Neural-network predictions for possibly hypothetical materials:

Na4CaP6O18 (space group P-3m1) was studied in ML-r2SCAN, where its bulk modulus equals 50 GPa.